Properties predicted by machine learning (not simulated directly).

With ML-r2SCAN+rVV10, we obtain for monoclinic TaCu7Te3S12 (space group Cc) an estimated band gap Eg of 0.74 eV.
With ML-PBEsol, we obtain for cubic SiAs (space group Fd-3m) an estimated band gap Eg of 0.77 eV.